These calculated values have been blurred a little, so none is exact

Within approximate HSE, substitutional titanium on the hafnium site next to substitutional strontium on the hafnium site in m-HfO₂ (remark: the host may rearrange around Sr_Hf–Ti_Hf(+1); a lower state of Sr_Hf–Ti_Hf(+1) may be missing; the host may rearrange around Sr_Hf–Ti_Hf(0)) is found to have a (+/0) donor level above the valence band of 0.23 eV.

Within approximate HSE, O on C's site next to interstitial N in 4H-SiC [P63mc] (remark: O_C–N_i(+1) can rearrange into a lower defect; O_C–N_i can rearrange into a lower defect; N_i can rearrange into a lower defect) is found to have a pairing energy (> 0 is attractive) for Fermi level at the valence band maximum of -0.22 eV.